compound; method; remark; conduction band step from In₀.₇₅Al₀.₂₅As₀.₃₇₅Sb₀.₆₂₅ to In₀.₂₅Al₀.₇₅Sb [eV]
In0.75Al0.25As0.375Sb0.625/In0.25Al0.75Sb on GaAs0.1875Sb0.8125(001); ML-HSE06 with spin–orbit coupling; this method failed a lab check; 0.56